Within ML-r2SCAN+rVV10, melt-quenched amorphous Al-Sr-O (cation ratio Al:Sr = 75:25) (remark: a learned potential made the glass) is found to have a ΔEf of -3.26 eV per atom.
amorphous Zn65Mn19Ga16 oxide was studied in ML-r2SCAN+rVV10 (remark: a learned potential made the glass), where its ΔEf equals -1.83 eV per atom.
melt-quenched amorphous barium-antimony-tellurium-selenium (23 at.% Ba, 9 at.% Sb, 25 at.% Te and 43 at.% Se) was studied in ML-r2SCAN+rVV10 (remark: a learned potential made the glass), where its ΔEf equals -0.72 eV per atom.
melt-quenched amorphous germanium-antimony-tellurium-selenium (15 at.% Ge, 6 at.% Sb, 22 at.% Te and 57 at.% Se) was studied in ML-r2SCAN+rVV10 (remark: a learned potential made the glass), where its ΔEf equals -0.08 eV per atom.
melt-quenched amorphous palladium-germanium-tellurium-selenium (11 at.% Pd, 20 at.% Ge, 22 at.% Te and 47 at.% Se) was studied in ML-r2SCAN+rVV10 (remark: a learned potential made the glass), where its ΔEf equals -0.16 eV per atom.
amorphous Fe68Co26Na6 was studied in ML-r²SCAN (remark: a learned potential made the glass), where its ΔEf equals 0.13 eV per atom.
Within ML-r²SCAN, amorphous Co71Ta29 (remark: a learned potential made the glass) is found to have a ΔEf of 0.04 eV per atom.
Within ML-r²SCAN, amorphous iron-titanium-boron (69 at.% Fe, 11 at.% Ti and 20 at.% B) (remark: a learned potential made the glass) is found to have a ΔEf of -0.02 eV per atom.
amorphous Ti47Sn46Nb7 oxide was studied in ML-r2SCAN+rVV10 (remark: a learned potential made the glass), where its ΔEf equals -2.59 eV per atom.
melt-quenched amorphous gallium-arsenic-selenium (36 at.% Ga, 35 at.% As and 29 at.% Se) was studied in ML-r2SCAN+rVV10 (remark: a learned potential made the glass), where its ΔEf equals -0.33 eV per atom.
melt-quenched amorphous W-Si-Ga-Zn-O (cation ratio W:Si:Ga:Zn = 35:29:19:17) was studied in ML-r2SCAN+rVV10 (remark: a learned potential made the glass), where its ΔEf equals -2.31 eV per atom.
melt-quenched amorphous scandium-silicon-boron (4 at.% Sc, 63 at.% Si and 33 at.% B) was studied in ML-r²SCAN (remark: a learned potential made the glass), where its ΔEf equals 0.19 eV per atom.
Within ML-r2SCAN+rVV10, melt-quenched amorphous Nb-Bi-O (cation ratio Nb:Bi = 55:45) (remark: a learned potential made the glass) is found to have a ΔEf of -2.32 eV per atom.
Within ML-r2SCAN+rVV10, melt-quenched amorphous germanium-antimony-tellurium-selenium (12 at.% Ge, 33 at.% Sb, 20 at.% Te and 35 at.% Se) (remark: a learned potential made the glass) is found to have a ΔEf of -0.09 eV per atom.
Within ML-r2SCAN+rVV10, melt-quenched amorphous Ta-doped WO₃ (23 cation % Ta) (remark: a learned potential made the glass) is found to have a ΔEf of -2.37 eV per atom.
amorphous iron-aluminum-silicon (61 at.% Fe, 27 at.% Al and 12 at.% Si) was studied in ML-r²SCAN (remark: a learned potential made the glass), where its ΔEf equals -0.10 eV per atom.
Within ML-r2SCAN+rVV10, amorphous Si50B44Ca6 oxide (remark: a learned potential made the glass) is found to have a ΔEf of -2.82 eV per atom.
Within ML-r2SCAN+rVV10, amorphous Hf71Zr14Si15 oxide (remark: a learned potential made the glass) is found to have a ΔEf of -3.60 eV per atom.
Within ML-r2SCAN+rVV10, melt-quenched amorphous germanium-antimony-tellurium (15 at.% Ge, 9 at.% Sb and 76 at.% Te) (remark: a learned potential made the glass) is found to have a ΔEf of 0.07 eV per atom.
Within ML-r2SCAN+rVV10, melt-quenched amorphous Si₂₁.₉Ge₁₀.₃Ti₃.₂O₅₂.₃N₁₂.₃ (remark: a learned potential made the glass) is found to have a ΔEf of -2.25 eV per atom.
Within ML-r2SCAN+rVV10, amorphous As17Nb6Te77 (remark: a learned potential made the glass) is found to have a ΔEf of 0.06 eV per atom.
melt-quenched amorphous Sn-W-Zn-O (cation ratio Sn:W:Zn = 64:29:7) was studied in ML-r2SCAN+rVV10 (remark: a learned potential made the glass), where its ΔEf equals -1.88 eV per atom.
amorphous Ni66Bi23W11 oxide was studied in ML-r2SCAN+rVV10 (remark: a learned potential made the glass), where its ΔEf equals -1.58 eV per atom.
Within ML-r2SCAN+rVV10, amorphous Cu59Y26La15 oxide (remark: a learned potential made the glass) is found to have a ΔEf of -2.41 eV per atom.
Within ML-r2SCAN+rVV10, amorphous H oxynitride with 90% N (remark: a learned potential made the glass) is found to have a ΔEf of -0.95 eV per atom.
Within ML-r2SCAN+rVV10, amorphous Ge31In19As4Te46 (remark: a learned potential made the glass) is found to have a ΔEf of -0.06 eV per atom.
amorphous Mo48B30Ti13W9 was studied in ML-r²SCAN (remark: a learned potential made the glass), where its ΔEf equals -0.08 eV per atom.
Within ML-r2SCAN+rVV10, amorphous Si65Al35 oxynitride with 46% N (remark: a learned potential made the glass) is found to have a ΔEf of -2.09 eV per atom.
melt-quenched amorphous Ge/W-doped SnO₂ (14 cation % Ge and 8 cation % W) was studied in ML-r2SCAN+rVV10 (remark: a learned potential made the glass), where its ΔEf equals -1.75 eV per atom.
Within ML-r2SCAN+rVV10, melt-quenched amorphous Ta/Ge-doped PbO (10 cation % Ta and 9 cation % Ge) (remark: a learned potential made the glass) is found to have a ΔEf of -1.59 eV per atom.
Within ML-r2SCAN+rVV10, amorphous N38Si42H20 at 2.062 g/cm³ (remark: a learned potential made the glass) is found to have a ΔEf of -0.62 eV per atom.
amorphous Hf56Nb26Al18 oxide was studied in ML-r2SCAN+rVV10 (remark: a learned potential made the glass), where its ΔEf equals -3.40 eV per atom.